Wherever a method is named below, the value is a machine-learned estimate of what it would give, not a calculation or measurement. Some random noise has been added.

The value we adopt for the surrogate HSE06 defect binding energy (pair and separate parts all uncharged, positive means bound) of the nearest-neighbour configuration of Ge occupying one Zn site and a single P atom replacing Zn in zinc-blende ZnTe is about 0.8 eV.
Turning to S on a host lattice site at the interface that SiGe(001) forms with GdSi (remark: an idealized interface), the surrogate r2SCAN segregation energy (final minus initial energy as the dopant leaves the semiconductor interior for the best interface site) amounts to about -6.87 eV.
For the binding energy (separated minus paired, all defects neutral) of Sb at a site normally held by O and interstitial Hf on neighbouring sites in LaAlO3 (R-3c), surrogate HSE06 yields 5.07 eV.
Note on the Ir(001)/RuO2(110) (rutile structure) boundary decorated with O at a dose of 8.9e14 cm^-2 (remark: this method has passed no lab check, and failed one on pairs that react): relaxed separation energy per unit area with surrogate r2SCAN+rVV10 is 1.2 J/m².
Within the surrogate r2SCAN+rVV10 approximation, the relaxed film-substrate work of separation for a layer of Ir(001) on a substrate of antifluorite-type Na2O(111) with F at 1/2 monolayer coverage sandwiched between them (remark: this method failed a lab check: a work of adhesion's change between two substrates) takes the value 1.4 J/m².
Density functional theory with surrogate r2SCAN puts the segregation energy (negative when the best interface site is more stable than a site inside the semiconductor) for the Zr5Si3/Ge(110) heterointerface hosting a substitutional S atom (remark: an idealized interface) at -2.6 eV.
Next is the Si_Zn substitutional defect with the Cr_i defect as its nearest neighbour in ZnSe (F-43m), where surrogate HSE06 puts the neutral binding energy (referenced to the two isolated neutral defects, positive if pairing is favoured) at about 1.09 eV.
